# Neural-network predictions for possibly hypothetical materials

| crystal | space group | system | method | remark | charge-state transition level (0/−) referenced to the VBM [eV] |
|---|---|---|---|---|---|
| 2H ε-GaSe | - | substitutional Br impurity at the Se site | ML-HSE06 hybrid DFT | further charges may be stable | 1.4 |
| AlGe₂Si₂As | P3m1 | substitutional Co impurity at the Si site | ML-r²SCAN with HSE06 band edges | further charges may be stable | 0.5 |
| CsRbGd₂O₄ | P-6m2 | O antisite on the Gd site | ML-HSE06 hybrid DFT | further charges may be stable | 1.8 |
| BaSr₂Ca₂Sn₂Se₈ | P2₁ | Sn antisite on the Se site | ML-r²SCAN+rVV10 with HSE06 band edges | further charges may be stable | 1.4 |
| Mg₂GaSbBr₄ | Pmn2₁ | Sb vacancy | ML-HSE06 hybrid DFT | further charges may be stable | 1.4 |
| La3NbO4Br6 | P63/m | Ga on La's site | ML-r²SCAN with HSE06 band edges | further charges may be stable | 2.5 |
| MgZn₈As₂Se₆ | Imm2 | Se vacancy | ML-DD-RSH-CAM | further charges may be stable | 2.1 |
| MgZnO₂ | P3m1 | Zn vacancy | ML-HSE06 hybrid DFT | further charges may be stable | 1.1 |